Calculated results with some random noise added

Calculations on a complex of an Y atom occupying a Hf site and a vacant O site in baddeleyite-type HfO2 with approximate HSE06 (remark: at or just beyond a band edge in HSE06) yield a -2/-3 ionization level above the VBM of 5.94 eV.